Values estimated by a neural network for known or invented materials (not calculations).

[ML-r2SCAN meta-GGA] Ca₅IrAg₄ (P4/mmm): Young's modulus (Y) = 54 GPa
[ML-r2SCAN meta-GGA] Ca₂Co₂As (C2/c): Young's modulus (Y) = 87 GPa
[ML-r2SCAN meta-GGA] RhPt₂In₃ (P4/mmm): Young's modulus (Y) = 105 GPa
[ML-r2SCAN meta-GGA] Sn₂GeRuS₄ (Cc): Young's modulus (Y) = 88 GPa
[ML-r2SCAN meta-GGA] TiCaCo₂Pt₂Zn₂ (P4̄m2): Young's modulus (Y) = 118 GPa
[ML-r2SCAN meta-GGA] Y4ThCo4Ni5 (Im-3m): Young's modulus (Y) = 97 GPa
[ML-r²SCAN+rVV10] MnInGeSe4 (P21/c): Young's modulus (Y) = 37.0 GPa
[ML-r²SCAN+rVV10] AgBi₂PSe₂ (I4̄m2): Young's modulus (Y) = 44.9 GPa
[ML-r2SCAN meta-GGA] Ti₂Fe₂Ge₂C (C2/m): Young's modulus (Y) = 202 GPa
[ML-r²SCAN+rVV10] Al₂TeSe₂ (P1̄): Young's modulus (Y) = 40.3 GPa
[ML-DFT (PBEsol)] YSb3O6 (Cmmm): Young's modulus (Y) = 82 GPa
[ML-r2SCAN meta-GGA] SrPd₂AsGa (I4/mmm): Young's modulus (Y) = 77 GPa
[ML-r2SCAN meta-GGA] Pt2Ni2Ge (R-3m): Young's modulus (Y) = 170 GPa
[ML-r2SCAN meta-GGA] CaTaNi₂ (Amm2): Young's modulus (Y) = 102 GPa
[ML-r2SCAN meta-GGA] La₃CoSe₆ (P2₁2₁2): Young's modulus (Y) = 69 GPa
[ML-r²SCAN+rVV10] AuInS₂ (Ibam): Young's modulus (Y) = 34.0 GPa